Q: What does ML-r²SCAN+U and HSE06 give for o-erbium manganite?
A: The electronic permittivity is 4.9.

Task: estimate the ML-DFT-r2SCAN result for Pb2CdS3 in P2_1/m.
Answer: electronic permittivity by r2SCAN 10

Task: estimate the ML-DFT-r2SCAN result for cadmium pyroantimonate in P2_12_12.
Answer: electronic permittivity 4.3

Task: estimate the ML-DFT-HSE06 result for SrCa2Sb2 in Imm2.
Answer: electronic permittivity 7.4

Q: What does ML-DFT-r2SCAN give for MgCaGe2N4 in Pc?
A: The electronic permittivity by r2SCAN is 4.8.

Task: estimate the ML-DFT-r2SCAN result for Li3ScHfO5 in Cm.
Answer: electronic permittivity by r2SCAN 3.7

Task: estimate the ML-DFT-r2SCAN result for KCa8Al2P16I3 in P2/m.
Answer: electronic permittivity by r2SCAN 6.5

Q: What does ML-DFT-HSE06 give for FeScSe3 in C2/m?
A: The electronic permittivity is 9.